Machine-learning estimates for known or invented materials.

ML-r²SCAN predicts that Sc4SiAsTe2 (P2/m) has a shear modulus μ of 50 GPa.
ML-r²SCAN gives LiAg3O2 (Ibam) a high-frequency dielectric constant ε∞ of 6.91.
ML-r²SCAN+U gives B7ClO13Sr3 (F-43c, cubic) a ΔHf of -2.96 eV atom⁻¹.
ML-BEEF-vdW, on RPBE's structures predicts that Co2Mg (0 0 1) (I4/mmm, tetragonal) has an adsorption energy ΔE_H calculated with the BEEF-vdW functional of -0.15 eV.
ML-PBEsol gives CTh (P-3m1, trigonal) an estimated band gap Eg of 0.00 eV.
ML-r²SCAN+rVV10 predicts that amorphous Ag58Al29W13 oxide (remark: a learned potential made the glass) has an energy of formation ΔEf of -1.82 eV atom⁻¹.
ML-r²SCAN predicts that KMg2YSe2S2 (P-3m1) has a ΔHf of -1.84 eV atom⁻¹.
ML-r²SCAN gives CaDy4NaSe8Tl (P2/c, monoclinic) a ΔHf of -1.99 eV atom⁻¹.